Learned estimates of DFT results for real and hypothetical materials (not first-principles results)

With ML-r²SCAN, we obtain for Pt3Ni/a-ZrO2, interfacial oxygen 2 nm⁻² (remark: a learned potential made the glass) a work of separation W_sep without relaxation of 2.10 J/m2. With ML-r²SCAN, we obtain for crystalline WAlC2/a-HfSiO4 (remark: a learned potential made the glass) a work of separation W_sep without relaxation of 1.29 J/m2. Calculations on crystalline V3TaN4/a-Al2O3 with ML-r²SCAN (remark: a learned potential made the glass) yield a work of separation W_sep without relaxation of 1.36 J/m2. Calculations on crystalline Ta3Ir/a-HfO2, interfacial oxygen 7 nm⁻² with ML-r²SCAN (remark: a learned potential made the glass) yield a work of separation W_sep without relaxation of 3.16 J/m2. With ML-r²SCAN, we obtain for Nb3Be/a-HfO2, interfacial oxygen 7 nm⁻² (remark: a learned potential made the glass) a work of separation W_sep without relaxation of 2.98 J/m2. Calculations on Sc3Pt on amorphous Al2O3 with ML-r²SCAN (remark: a learned potential made the glass) yield a work of separation W_sep without relaxation of 3.73 J/m2. With ML-r²SCAN, we obtain for RuAu/a-HfO2 (remark: a learned potential made the glass) a work of separation W_sep without relaxation of 0.66 J/m2. Calculations on largely disordered Tc3Sr/a-Al2O3 with ML-r²SCAN (remark: a learned potential made the glass) yield a work of separation W_sep without relaxation of 3.18 J/m2. Calculations on largely disordered NbZr/a-Al2O3, interfacial oxygen 2 nm⁻² with ML-r²SCAN (remark: a learned potential made the glass) yield a work of separation W_sep without relaxation of 3.36 J/m2. With ML-r²SCAN, we obtain for V3Pt/a-HfSiO4 (remark: a learned potential made the glass) a work of separation W_sep without relaxation of 1.90 J/m2. With ML-r²SCAN, we obtain for Pt3Ag/a-HfO2 (remark: a learned potential made the glass) a work of separation W_sep without relaxation of 1.28 J/m2. Calculations on crystalline V3AlN4/a-ZrO2 with ML-r²SCAN (remark: a learned potential made the glass) yield a work of separation W_sep without relaxation of 2.12 J/m2. With ML-r²SCAN, we obtain for Cu3W/a-SiO2 (remark: a learned potential made the glass) a work of separation W_sep without relaxation of 0.52 J/m2. Calculations on crystalline MoAuC2/a-SiO2 with ML-r²SCAN (remark: a learned potential made the glass) yield a work of separation W_sep without relaxation of 0.49 J/m2. Calculations on crystalline TaZrN2/a-Al2O3 with ML-r²SCAN (remark: a learned potential made the glass) yield a work of separation W_sep without relaxation of 1.06 J/m2. With ML-r²SCAN, we obtain for crystalline Nb3Al/a-HfO2 (remark: a learned potential made the glass) a work of separation W_sep without relaxation of 2.79 J/m2.